Surrogate-model predictions

4H-SiC, complex of Al at a Si site and a Zn atom occupying a Si site by ML-estimated HSE06 (remark: shallow levels aren't counted) => 0/-1 level below the conduction band minimum 2.78 eV
HfZrO4 (Pc), Si at a site normally held by Zr as a nearest neighbour of the Ta_Hf substitutional defect, an ordered alloy by ML-estimated HSE06 (remark: shallow levels aren't counted) => CBM-referenced depth of ε(-2/-3) 0.31 eV